Values estimated by a neural network for known or invented materials (not calculations).

amorphous S83Mg17 oxynitride with 18% N by ML-r2SCAN meta-GGA (remark: a learned potential made the glass) → predicted electronic gap counting tail states 3.40 eV
SiAlOxNy glass (Si:Al = 73:27, O:N = 77:23) by ML-r2SCAN meta-GGA (remark: a learned potential made the glass) → predicted electronic gap counting tail states 3.92 eV
La0.67Al0.26Si0.07O1.535 glass by ML-HSE06 hybrid DFT (remark: a learned potential made the glass) → predicted electronic gap counting tail states 5.09 eV
Ge0.21Sb0.16Te0.63 glass by ML-HSE06 hybrid DFT (remark: a learned potential made the glass) → predicted bandgap without tail states 1.19 eV